Properties predicted by machine learning for known or invented materials (not calculations).

According to ML-r2SCAN meta-GGA, melt-quenched amorphous Al14.3Sr13.9Ta10.4O61.4 (remark: a learned potential made the glass) has a static dielectric constant of 12.
According to ML-r2SCAN meta-GGA, melt-quenched amorphous La17.9Al10.3Si9.9O62 (remark: a learned potential made the glass) has a static dielectric constant of 15.
According to ML-r2SCAN meta-GGA, amorphous Zr46Si30Pb24 oxide (remark: a learned potential made the glass) has a static dielectric constant of 16.
At the ML-r2SCAN meta-GGA level, melt-quenched amorphous Nb13.8La10.3In10.3O65.5 (remark: a learned potential made the glass) shows a static dielectric constant of 22.
At the ML-r2SCAN meta-GGA level, melt-quenched amorphous Al24.6Hf9Bi7.4O44.8N14.2 (remark: a learned potential made the glass) shows a static dielectric constant of 15.
At the ML-r2SCAN meta-GGA level, amorphous Hf29Ba25Fe23K23 oxide (remark: a learned potential made the glass) shows a static dielectric constant of 13.
At the ML-r2SCAN meta-GGA level, melt-quenched amorphous SiC0.266 (ρ = 2.512 g/cm³) (remark: a learned potential made the glass) shows a static dielectric constant of 18.
At the ML-r2SCAN meta-GGA level, melt-quenched amorphous lithium-tellurium-sulfur (29 at.% Li, 23 at.% Te and 48 at.% S) (remark: a learned potential made the glass) shows a static dielectric constant of 17.
At the ML-r2SCAN meta-GGA level, melt-quenched amorphous indium-arsenic-selenium (29 at.% In, 26 at.% As and 45 at.% Se) (remark: a learned potential made the glass) shows a static dielectric constant of 18.
At the ML-r2SCAN meta-GGA level, melt-quenched amorphous Hf28.2Y6.2O65.6 (remark: a learned potential made the glass) shows a static dielectric constant of 19.
At the ML-r2SCAN meta-GGA level, melt-quenched amorphous Ti12.2Zr11.5Te6.6Ba4.5O65.2 (remark: a learned potential made the glass) shows a static dielectric constant of 20.
According to ML-r2SCAN meta-GGA, amorphous As54Te42Se4 (remark: a learned potential made the glass) has a static dielectric constant of 23.
According to ML-r2SCAN meta-GGA, amorphous Pb56Se44 oxide (remark: a learned potential made the glass) has a static dielectric constant of 16.
According to ML-r2SCAN meta-GGA, amorphous Zn81Fe15In4 oxide (remark: a learned potential made the glass) has a static dielectric constant of 13.
According to ML-r2SCAN meta-GGA, amorphous Si70Ni30 oxide (remark: a learned potential made the glass) has a static dielectric constant of 5.1.
According to ML-r2SCAN meta-GGA, amorphous Hf78Al13Cu9 oxynitride with 59% N (remark: a learned potential made the glass) has a static dielectric constant of 23.
At the ML-r2SCAN meta-GGA level, amorphous Zr41Al30Hf29 oxide (remark: a learned potential made the glass) shows a static dielectric constant of 18.
According to ML-r2SCAN meta-GGA, melt-quenched amorphous Ta17.9Hf12.4O69.7 (remark: a learned potential made the glass) has a static dielectric constant of 18.
At the ML-r2SCAN meta-GGA level, amorphous Zr73Ta27 oxide (remark: a learned potential made the glass) shows a static dielectric constant of 23.
According to ML-r2SCAN meta-GGA, melt-quenched amorphous Hf27.8Mg8.3O63.9 (remark: a learned potential made the glass) has a static dielectric constant of 18.
According to ML-r2SCAN meta-GGA, melt-quenched amorphous Zn32.6Ga10.1Si3.2O54.1 (remark: a learned potential made the glass) has a static dielectric constant of 11.
At the ML-r2SCAN meta-GGA level, melt-quenched amorphous Zn27.8B12.2W3.5O56.5 (remark: a learned potential made the glass) shows a static dielectric constant of 11.
At the ML-r2SCAN meta-GGA level, melt-quenched amorphous Si14.4Ga11.4Zn8.4Sn3.8O62 (remark: a learned potential made the glass) shows a static dielectric constant of 8.
At the ML-r2SCAN meta-GGA level, melt-quenched amorphous Si24.3Nb9.9O50.7N15.1 (remark: a learned potential made the glass) shows a static dielectric constant of 8.